Surrogate-model predictions

monoclinic HfO₂, Ta-Cu pair (TaHf–CuHf)
functional: ML-estimated HSE06
remark: shallow levels aren't counted
(2−/3−) thermodynamic transition level above the valence band edge: 5.25 eV

4H-SiC, Zn-Au pair (ZnSi–AuSi)
functional: ML-HSE06
remark: shallow levels aren't counted
(0/1−) thermodynamic transition level above the valence band edge: 0.5 eV

GaN, Sr-C pair (SrGa–CGa)
functional: ML-predicted HSE06
binding energy (energy released on pairing) for (C_{Ga}-Sr_{Ga}) (q = 0) formed from C_{Ga} (q = +1) + Sr_{Ga} (q = -1): 1.35 eV

α-quartz SiO₂ (P3₂21), Fe-Re pair (Feᵢ–Re_{Si})
functional: ML-estimated HSE06
remark: shallow levels aren't counted
(2+/1+) thermodynamic transition level above the valence band edge: 2.52 eV

Ge, Cl-Te pair (Clᵢ–Te_{Ge})
functional: ML-estimated HSE06
remark: shallow levels aren't counted
(3+/2+) thermodynamic transition level above the valence band edge: 0.07 eV

m-ZrO₂, Ni-Ti pair (Niᵢ–Ti_{Zr})
functional: estimated HSE06
binding energy (energy released on pairing) for (Ti_{Zr}-Niᵢ) (q = 0) formed from Ti_{Zr} (q = 0) + Niᵢ (q = 0): 0.53 eV

theta-Al₂O₃, Se-P pair (SeO–PAl)
functional: surrogate HSE06
binding energy (energy released on pairing) for (P_{Al}-Se_{O}) (q = -2) formed from P_{Al} (q = -2) + Se_{O} (q = 0): 1.15 eV

cuprite Cu₂O, interstitial vanadium diffusion, 1+ charge state
functional: ML-predicted HSE06
migration barrier: 0.74 eV

GaAs, Sn-Li pair (SnGa–LiGa)
functional: ML-HSE06
binding energy (energy released on pairing) for (Li_{Ga}-Sn_{Ga}) (q = -1) formed from Li_{Ga} (q = -2) + Sn_{Ga} (q = +1): 0.6 eV

zinc-blende Si₀.₅Ge₀.₅, Na-vacancy pair (Naᵢ–Va_{Si}), modeled as an ordered alloy
functional: estimated HSE06
remark: shallow levels aren't counted
(0/1−) thermodynamic transition level above the valence band edge: 0.39 eV

ordered Hf₀.₅Zr₀.₅O₂ (Pc), Na-N pair (Naᵢ–Nᵢ), modeled as an ordered alloy
functional: ML-HSE06
binding energy (energy released on pairing) for (Nᵢ-Naᵢ) (q = -1) formed from Nᵢ (q = -1) + Naᵢ (q = 0): 0.44 eV

Si, Cu-Pd pair (Cuᵢ–Pd_{Si})
functional: ML-estimated HSE06
remark: shallow levels aren't counted
(0/1−) thermodynamic transition level above the valence band edge: 0.85 eV

rhombohedral perovskite LaAlO₃, Sr-Ga pair (SrAl–GaLa)
functional: ML-estimated HSE06
binding energy (energy released on pairing) for (Ga_{La}-Sr_{Al}) (q = -3) formed from Ga_{La} (q = -2) + Sr_{Al} (q = -1): 0.23 eV

β-Si₃N₄ (P6₃/m), Zr-Ba pair (ZrSi–BaSi)
functional: ML-estimated HSE06
remark: shallow levels aren't counted
(1+/0) thermodynamic transition level above the valence band edge: 0.58 eV

zinc-blende BN, vacancy-La pair (VN–LaB)
functional: ML-estimated HSE06
binding energy (energy released on pairing) for neutral defects: 4.18 eV

α-SnO (P4/nmm), Zr-K pair (ZrSn–KSn)
functional: ML-HSE06
remark: shallow levels aren't counted
(0/1−) thermodynamic transition level above the valence band edge: 0.14 eV